Output of a DFT surrogate for real and hypothetical materials (not first-principles results).

Te0.57S0.24Sn0.19 glass | ML-r2SCAN+rVV10 (remark: a learned potential made the glass) | elastic modulus: 21.7 GPa
BaCl4O18Ra3Ti8 (space group No. 187), fluorine substituting for oxygen | ML-DD-RSH-CAM (remark: further charges may be stable) | acceptor ionization energy (-/0): 4.71 eV
hexagonal NbN(10-10) deposited on Li(110) | ML-r2SCAN+rVV10 (remark: this method failed a lab check) | work of interfacial separation: 2.18 J m-2
Ca16Ga21Ir32Sb8Sn3 (space group No. 115) | ML-r²SCAN | predicted bandgap: 0.00 eV
Be3CuGaSe2Te3 (space group No. 1) | ML-r2SCAN+rVV10 | predicted bandgap: 1.82 eV
Si0.41Sb0.33S0.13Se0.13 glass | ML-r2SCAN+rVV10 (remark: a learned potential made the glass) | formation energy: -0.03 eV/atom
radium lutetium zinc oxide (Ra3Lu4Zn3O12) (space group No. 55) | ML-r²SCAN (remark: without LO-TO splitting) | maximum zone-center phonon frequency (no LO-TO splitting): 651 cm-1
non-crystalline W0.7P0.13Ti0.12Hf0.05 | ML-r²SCAN (remark: a learned potential made the glass; the modulus is about 15% above a fully relaxed glass's) | elastic modulus: 205 GPa